- GaAs₀.₆₂₅P₀.₁₈₇₅Sb₀.₁₈₇₅/Cd₀.₃₇₅Hg₀.₆₂₅Se heterojunction (substrate: InP(110)): ML-HSE06 with spin–orbit coupling (remark: this method failed a lab check) hole barrier from the first layer into the second layer 0.3 eV
- Si0.21875Ge0.6875Sn0.09375/Si0.96875Sn0.03125 on GaAs0.625P0.375(001): ML-HSE06 with spin–orbit coupling (remark: this method failed a lab check) hole barrier from the first layer into the second layer 0.7 eV
- Ga₀.₈₁₂₅In₀.₁₈₇₅As/Al₀.₈₇₅In₀.₁₂₅P heterojunction (substrate: GaAs(110)): ML-HSE06 with spin–orbit coupling (remark: this method failed a lab check) hole barrier from the first layer into the second layer 1.0 eV
- InP₀.₇₅As₀.₂₅/InSb₀.₁₈₇₅As₀.₈₁₂₅ heterojunction (substrate: InP(110)): ML-HSE06 with spin–orbit coupling (remark: this method failed a lab check) hole barrier from the first layer into the second layer -0.7 eV
- GaSb₀.₈₇₅As₀.₁₂₅/InP₀.₀₆₂₅As₀.₉₃₇₅ heterojunction (substrate: Al₀.₈₇₅Ga₀.₁₂₅Sb(001)): ML-HSE06 with spin–orbit coupling (remark: this method failed a lab check) hole barrier from the first layer into the second layer 0.5 eV
- GaP/Sn₀.₀₆₂₅Ge₀.₉₃₇₅ heterojunction (substrate: Ge(001)): ML-HSE06 with spin–orbit coupling (remark: this method failed a lab check) hole barrier from the first layer into the second layer -0.9 eV
- MgTe₀.₈₇₅S₀.₁₂₅/CdTe heterojunction (substrate: CdTe(001)): ML-HSE06 with spin–orbit coupling (remark: this method failed a lab check) hole barrier from the first layer into the second layer -0.6 eV
- In0.5Al0.5As/Al0.375Ga0.625As0.4375Sb0.5625 on GaSb(001): ML-HSE06 with spin–orbit coupling (remark: this method failed a lab check) hole barrier from the first layer into the second layer -0.4 eV
- AlP/AlP₀.₆₈₇₅As₀.₃₁₂₅ heterojunction (substrate: Ge(110)): ML-HSE06 with spin–orbit coupling (remark: this method failed a lab check) hole barrier from the first layer into the second layer -0.1 eV
- Cd₀.₅₆₂₅Zn₀.₄₃₇₅Se/Al₀.₁₈₇₅In₀.₈₁₂₅As heterojunction (substrate: InP(001)): ML-HSE06 with spin–orbit coupling (remark: this method failed a lab check) hole barrier from the first layer into the second layer -0.8 eV
- ZnS₀.₀₆₂₅Se₀.₈₇₅Te₀.₀₆₂₅/GaP₀.₉₃₇₅As₀.₀₆₂₅ heterojunction (substrate: AlAs₀.₄₃₇₅P₀.₅₆₂₅(001)): ML-HSE06 with spin–orbit coupling (remark: this method failed a lab check) hole barrier from the first layer into the second layer -0.3 eV
- In₀.₀₆₂₅Al₀.₃₇₅Ga₀.₅₆₂₅Sb/Al₀.₃₁₂₅Ga₀.₆₈₇₅As₀.₃₇₅Sb₀.₆₂₅ heterojunction (substrate: InP(001)): ML-HSE06 with spin–orbit coupling (remark: this method failed a lab check) hole barrier from the first layer into the second layer 0.3 eV
- Al₀.₈₁₂₅In₀.₁₈₇₅As/Al₀.₇₅In₀.₂₅As heterojunction (substrate: InP(001)): ML-HSE06 with spin–orbit coupling (remark: this method failed a lab check) hole barrier from the first layer into the second layer 0.0 eV
- In0.6875Al0.0625Ga0.25As/GaAs0.125Sb0.875 on In0.0625Al0.9375As(001): ML-HSE06 with spin–orbit coupling (remark: this method failed a lab check) hole barrier from the first layer into the second layer -0.8 eV
- Ga₀.₈₁₂₅Al₀.₁₈₇₅As/GaP₀.₃₇₅As₀.₆₂₅ heterojunction (substrate: In₀.₁₂₅Ga₀.₈₇₅P(001)): ML-HSE06 with spin–orbit coupling (remark: this method failed a lab check) hole barrier from the first layer into the second layer 0.1 eV
- GaAs0.9375P0.0625/Al0.6875Ga0.3125As0.5625Sb0.4375 on GaAs(001): ML-HSE06 with spin–orbit coupling (remark: this method failed a lab check) hole barrier from the first layer into the second layer -0.3 eV
- Al₀.₆₈₇₅In₀.₃₁₂₅P/In₀.₅Al₀.₃₇₅Ga₀.₁₂₅P heterojunction (substrate: GaAs(001)): ML-HSE06 with spin–orbit coupling (remark: this method failed a lab check) hole barrier from the first layer into the second layer -0.1 eV
- Ga₀.₂₅In₀.₇₅As/CdTe₀.₆₂₅Se₀.₃₇₅ heterojunction (substrate: Si₀.₂₅Ge₀.₇₅(001)): ML-HSE06 with spin–orbit coupling (remark: this method failed a lab check) hole barrier from the first layer into the second layer 0.0 eV
- GaSb₀.₈₁₂₅As₀.₁₈₇₅/GaAs heterojunction (substrate: InP(001)): ML-HSE06 with spin–orbit coupling (remark: this method failed a lab check) hole barrier from the first layer into the second layer 0.5 eV
- GaAs0.1875Sb0.8125/AlSb on InP(001): ML-HSE06 with spin–orbit coupling (remark: this method failed a lab check) hole barrier from the first layer into the second layer 0.3 eV
- AlSb₀.₃₁₂₅As₀.₆₈₇₅/In₀.₈₇₅Al₀.₁₂₅P₀.₈₁₂₅Sb₀.₁₈₇₅ heterojunction (substrate: AlAs(110)): ML-HSE06 with spin–orbit coupling (remark: this method failed a lab check) hole barrier from the first layer into the second layer -0.1 eV
- In0.3125Al0.6875P/GaAs on GaAs(110): ML-HSE06 with spin–orbit coupling (remark: this method failed a lab check) hole barrier from the first layer into the second layer -0.8 eV
- Mg₀.₅₆₂₅Zn₀.₄₃₇₅Se/Al₀.₆₈₇₅In₀.₃₁₂₅As heterojunction (substrate: GaAs(110)): ML-HSE06 with spin–orbit coupling (remark: this method failed a lab check) hole barrier from the first layer into the second layer -1.3 eV
- Sn₀.₀₉₃₇₅Ge₀.₉₀₆₂₅/Si₀.₇₈₁₂₅In₀.₁₅₆₂₅Sn₀.₀₆₂₅ heterojunction (substrate: InP(001)): ML-HSE06 with spin–orbit coupling (remark: this method failed a lab check) hole barrier from the first layer into the second layer 0.5 eV
- In₀.₁₈₇₅Al₀.₂₅Ga₀.₅₆₂₅As/Ga₀.₆₈₇₅Al₀.₃₁₂₅P heterojunction (substrate: Al₀.₄₃₇₅Ga₀.₅₆₂₅P(001)): ML-HSE06 with spin–orbit coupling (remark: this method failed a lab check) hole barrier from the first layer into the second layer 0.8 eV
- AlP0.0625Sb0.9375/AlAs0.125Sb0.875 on InAs(001): ML-HSE06 with spin–orbit coupling (remark: this method failed a lab check) hole barrier from the first layer into the second layer 0.0 eV
- AlAs0.25P0.75/Al0.3125Ga0.6875As0.875P0.125 on GaAs(001): ML-HSE06 with spin–orbit coupling (remark: this method failed a lab check) hole barrier from the first layer into the second layer -0.6 eV
- Ga₀.₁₈₇₅Al₀.₈₁₂₅As/InP heterojunction (substrate: InP(001)): ML-HSE06 with spin–orbit coupling (remark: this method failed a lab check) hole barrier from the first layer into the second layer 0.2 eV
- InP/In₀.₈₇₅Ga₀.₁₂₅As₀.₄₃₇₅P₀.₅₆₂₅ heterojunction (substrate: AlAs(001)): ML-HSE06 with spin–orbit coupling (remark: this method failed a lab check) hole barrier from the first layer into the second layer -0.3 eV
- InP/In₀.₂₅Ga₀.₇₅As₀.₅Sb₀.₅ heterojunction (substrate: In₀.₆₂₅Al₀.₃₇₅As₀.₄₃₇₅P₀.₅₆₂₅(001)): ML-HSE06 with spin–orbit coupling (remark: this method failed a lab check) hole barrier from the first layer into the second layer -1.0 eV
- GaP₀.₄₃₇₅As₀.₅₆₂₅/In₀.₃₁₂₅Al₀.₁₈₇₅Ga₀.₅As heterojunction (substrate: AlAs(110)): ML-HSE06 with spin–orbit coupling (remark: this method failed a lab check) hole barrier from the first layer into the second layer -0.2 eV
- Al₀.₅In₀.₅As/Ga₀.₇₅In₀.₂₅Sb heterojunction (substrate: InAs(001)): ML-HSE06 with spin–orbit coupling (remark: this method failed a lab check) hole barrier from the first layer into the second layer -0.8 eV